Estimates from a network trained on simulations for materials that may not exist.

Task: estimate the ML-DFT-r2SCAN result for a (1 0 2) slab of Rh₄CuPaMg₂Y₄ (I-42m, no. 121).
Answer: surface energy 1.2 J/m2

Task: estimate the ML-r2SCAN+U result for VYF₇ (P2₁/c, no. 14).
Answer: enthalpy of formation -3.7 eV/atom

Task: estimate the ML-DFT-r2SCAN result for a dilute Zn solute in P (I4₁/amd, no. 141).
Answer: enthalpy of dissolution of the solute from its elemental form 0.0 eV

Task: estimate the ML-DFT-HSE06 result for MnCaF₁₀ (Pnma, no. 62).
Answer: predicted E_gap 2.3 eV

Q: What does ML-r2SCAN+rVV10 give for V₂PdS₅ (Cmcm, no. 63)?
A: The enthalpy of formation is -0.8 eV/atom.

Q: What does ML-DFT-r2SCAN give for a stack with a mixed oxide of molybdenum (75%) and calcium (25%) between amorphous SiO₂ and amorphous HfO₂ (remark: a learned potential made the glass; this method failed a lab check; the HfO2 is largely crystalline)?
A: The ΔVT is -0.42 V.

Q: What does ML-DFT-r2SCAN give for Sr₄Ge₄Te₂AsI₉ (P2₁, no. 4)?
A: The electronic part of the relative permittivity at the r²SCAN level is 6.8.

Q: What does ML-r2SCAN+rVV10 give for C17H16N2O4S (P-1)?
A: The predicted E_gap is 2.5 eV.

Q: What does ML-RPBE give for a (1 1 0) slab of Ho₇Zn₉ (Pm-3m, no. 221)?
A: The DFT-RPBE adsorption energy E_ads of H is -0.7 eV.

Q: What does ML-r2SCAN+rVV10 give for YCa₂Sn₃Te₆ (C2/m, no. 12)?
A: The predicted E_gap is 0.0 eV.

Q: What does ML-r2SCAN+rVV10 give for a (0 1 1) slab of Be₄GaSe₄N (P2₁, no. 4)?
A: The surface energy is 0.7 J/m2.

Task: estimate the ML-DFT-HSE06 result for a (1 1 0) slab of Ge₆MoW₂O₂₁ (P1, no. 1) (from the bulk band edges).
Answer: ionisation energy 9.4 eV

Task: estimate the ML-DFT-HSE06 result for VAuAg₂F₆ (I4/mmm, no. 139).
Answer: predicted E_gap 2.2 eV

Q: What does ML-r2SCAN+rVV10 give for single-layer PtSe₂ in contact with Ru(10-11)?
A: The work of adhesion W_adh for rigid separation is 2.1 J/m2.

Task: estimate the ML-r2SCAN on a learned potential's paths result for Cu migration by the vacancy mechanism in CuNb2O6 (P-1) (charge: 2, path: the easiest).
Answer: activation energy for migration 1.2 eV

Q: What does an ML model of a dielectric-dependent hybrid + SOC give for β-In0.5Ga1.5O3/β-Al0.75Ga1.25O3 on β-Ga2O3(010) (remark: this method failed a lab check)?
A: The valence band offset (first layer relative to the second layer) is 0.0 eV.

Q: What does ML-r2SCAN+rVV10 give for Nb and P on each other's sites in Nb₄P₃N (R3m, no. 160) (charge: 0)?
A: The site-exchange energy for two neighboring atoms is 5.5 eV.

Task: estimate the ML-DFT-r2SCAN result for amorphous Cu53Co47 (remark: a learned potential made the glass).
Answer: ρ 8.9 g/cc

Task: estimate the ML-r2SCAN+rVV10 with HSE06 band edges result for Os(0001) in contact with molybdite-structured MoO₃(100).
Answer: n-type barrier height 0.4 eV

Task: estimate the ML-r2SCAN+rVV10 with HSE06 band edges result for tetragonal ZnP₂(001) covered by orthorhombic TaVO₅(100).
Answer: valence band offset (film relative to the substrate) -2.8 eV

Task: estimate the ML-DFT-r2SCAN result for amorphous Ge₀.₄₄Ti₀.₃₈Si₀.₁₈O₂ (remark: a learned potential made the glass).
Answer: total dielectric constant (electronic + ionic) 9

Q: What does ML-r2SCANh give for W₁₄Sr₃Ba₉O₄₇ (Cc, no. 9)?
A: The predicted E_gap is 1.4 eV.

Q: What does ML-RPBE give for a (0 0 1) slab of Ti₂P (I4/mcm, no. 140)?
A: The DFT-RPBE adsorption energy E_ads of H is -0.9 eV.

Q: What does ML-r2SCAN+rVV10 give for amorphous Ta76Zr14Si10 oxide (remark: a learned potential made the glass)?
A: The elastic modulus is 92 GPa.

Task: estimate the ML-DFT-r2SCAN result for Cs₂RbIrC₆P₆ (Fm-3m, no. 225).
Answer: electron band mass 1.8 m_e

Task: estimate the ML-r2SCAN+rVV10 with HSE06 band edges result for R3m BaTiO3(11-20) on R-3m RbSmSe2(0001) (remark: 4f levels left out).
Answer: valence band offset (film relative to the substrate) -3.4 eV

Task: estimate the ML model of the study of a defect (r2SCAN, against HSE06's band edges) result for an interstitial F atom (Fᵢ) in MnAg₂SiS₄ (I-42m, no. 121) (remark: further charges may be stable).
Answer: formation energy of the defect with the Fermi level at mid-gap, under growth conditions that favour it 0.9 eV

Q: What does ML-r2SCAN+rVV10 with HSE06 band edges give for cubic SrTiO₃(100) covered by orthorhombic CaTiO₃(010), fit 2?
A: The valence band offset (film relative to the substrate) is -0.3 eV.

Q: What does ML-r2SCAN+rVV10 with HSE06 band edges give for a hexagonal TaB₂(10-11)/monoclinic Ta₂O₅(100) Schottky contact (remark: this method failed a lab check)?
A: The n-type barrier height is 0.6 eV.

Task: estimate the ML-DFT-r2SCAN result for PdSiTe (Pca2₁, no. 29).
Answer: B0 103 GPa

Task: estimate the ML-r2SCAN with HSE06 band edges result for a VNi₂/F-terminated diamond(110) stack (remark: this method failed a lab check).
Answer: n-type barrier height 1.0 eV

Q: What does ML-DFT-r2SCAN give for Mg3ScAl2Rh8 (P2/c)?
A: The plasma frequency ωp is 4.4 eV.